A fitted model's guesses for materials that may not exist (not first-principles results):

1. K7LiV2MoO12 [#114]: ML-r2SCAN hole effective mass m_p* 18.0 mₑ
2. GdSc3O6 [#8]: ML-r2SCAN hole effective mass m_p* 3.01 mₑ
3. La2AgCuO2S2 [#115]: ML-r2SCAN hole effective mass m_p* 1.09 mₑ
4. KNa4SbO5 [#12]: ML-r2SCAN hole effective mass m_p* 7.2 mₑ
5. K2AgMnF6 [#139]: ML-r2SCAN+U hole effective mass m_p* 1.28 mₑ
6. K2RaAs2O7 [#139]: ML-r2SCAN hole effective mass m_p* 3.3 mₑ
7. Sr4Zr3Pt3Au2O18 [#225]: ML-r2SCAN hole effective mass m_p* 3.9 mₑ
8. MgBr2 (magnesium bromide) [#62]: ML-r2SCAN+rVV10 hole effective mass m_p* 1.94 mₑ
9. Na3PbCr3O8 [#166]: ML-r2SCAN+U hole effective mass m_p* 6.5 mₑ
10. Ba7Ge4Te5 [#6]: ML-r2SCAN hole effective mass m_p* 1.68 mₑ
11. GaPOS3 [#1]: ML-r2SCAN hole effective mass m_p* 1.54 mₑ
12. Li3SI [#11]: ML-r2SCAN+rVV10 hole effective mass m_p* 1.49 mₑ
13. MgMn5Pd2F16 [#146]: ML-r2SCAN+U hole effective mass m_p* 16.0 mₑ
14. Ge6H3Ag2BrO4S [#14]: ML-r2SCAN+rVV10 hole effective mass m_p* 1.67 mₑ
15. NiSiO3 (nickel metasilicate) [#15]: ML-r2SCAN+U, without spin-orbit coupling, averaged at 300 K, over all directions ⟨m_h*⟩ 6.7 mₑ
16. Zn5MgO6 [#12]: ML-r2SCAN hole effective mass m_p* 1.26 mₑ
17. MnCa2Cl6 [#12]: ML-r2SCAN+U+rVV10 hole effective mass m_p* 4.6 mₑ
18. PdPtSe2O8 [C2/c]: ML-r2SCAN hole effective mass m_p* 4.9 mₑ
19. Al10H12N2F6As2 [#14]: ML-r2SCAN+rVV10 hole effective mass m_p* 1.53 mₑ
20. C12H17OP [#4]: ML-r2SCAN+rVV10 hole effective mass m_p* 9.6 mₑ
21. Ba3SrV2S9 [P63/mmc]: ML-r2SCAN hole effective mass m_p* 1.01 mₑ
22. Rb3CeSc2Se6 [#12]: ML-r2SCAN+rVV10 hole effective mass m_p* 48 mₑ
23. TlP4O6Br [#191]: ML-r2SCAN+rVV10 hole effective mass m_p* 1.33 mₑ
24. LiTl2Ag3Rh2Cl12 [#164]: ML-r2SCAN+U+rVV10 hole effective mass m_p* 2.97 mₑ